Within ML-r2SCAN, Ca₂RhP in Amm2, no. 38 (remark: without LO-TO splitting) is found to have a highest phonon wavenumber at q = 0 (without LO–TO splitting) of 332 cm^-1.
Al₂CrV₃O₁₂ in C2/m, no. 12 was studied in ML-r²SCAN+U (remark: without LO-TO splitting), where its highest phonon wavenumber at q = 0 (without LO–TO splitting) equals 936 cm^-1.
Within ML-r2SCAN, Cs₃Na₂ScBr₂F₆ in P3̄m1, no. 164 (remark: without LO-TO splitting) is found to have a highest phonon wavenumber at q = 0 (without LO–TO splitting) of 472 cm^-1.
InAs₇ in Pbcm, no. 57 was studied in ML-r²SCAN+rVV10 (remark: without LO-TO splitting), where its highest phonon wavenumber at q = 0 (without LO–TO splitting) equals 265 cm^-1.
Within ML-r2SCAN, TaCu₂GeO₅ in C2/c, no. 15 (remark: without LO-TO splitting) is found to have a highest phonon wavenumber at q = 0 (without LO–TO splitting) of 871 cm^-1.
Within ML-r2SCAN, Ba₈Ta₁₄WTcO₄₈ in C2, no. 5 (remark: without LO-TO splitting) is found to have a highest phonon wavenumber at q = 0 (without LO–TO splitting) of 888 cm^-1.
WMo3S8 in P-6m2 was studied in ML-r²SCAN+rVV10 (remark: without LO-TO splitting), where its highest phonon wavenumber at q = 0 (without LO–TO splitting) equals 479 cm^-1.
Within ML-r²SCAN+rVV10, Ni₆H₁₂MnN₈O₂ in C2/c, no. 15 (remark: without LO-TO splitting) is found to have a highest phonon wavenumber at q = 0 (without LO–TO splitting) of 3571 cm^-1.
La2H6WC10O10 in C2/m was studied in ML-r2SCAN (remark: without LO-TO splitting), where its highest phonon wavenumber at q = 0 (without LO–TO splitting) equals 3292 cm^-1.
Within ML-r²SCAN+U, MnS₂O₅ in C2/c, no. 15 (remark: without LO-TO splitting) is found to have a highest phonon wavenumber at q = 0 (without LO–TO splitting) of 1145 cm^-1.
Within ML-r2SCAN, AcCu₂BO₅ in C2/m, no. 12 (remark: without LO-TO splitting) is found to have a highest phonon wavenumber at q = 0 (without LO–TO splitting) of 1219 cm^-1.
Within ML-r2SCAN, Al7CuB32N40 in Cm (remark: without LO-TO splitting) is found to have a highest phonon wavenumber at q = 0 (without LO–TO splitting) of 1416 cm^-1.